Estimated by a model fitted to DFT

I4/mmm MoSi2(101) on P21212 Pd7Se4(110) / estimated r2SCAN+rVV10 / work of separation (WoS) 2.84 J m-2
P6_3/mmc Sm(0001)/Pnma TcP3(100) junction / estimated r2SCAN+rVV10 (remark: this method failed a lab check: work of separation) / work of separation (WoS) 3.05 J m-2